Ba2NdScO5 (No. 4) | ML-hybrid DFT (HSE06) | optical dielectric constant: 3.75
Sr4RhSbO8 (P63mc) | ML-hybrid DFT (HSE06) | optical dielectric constant: 3.84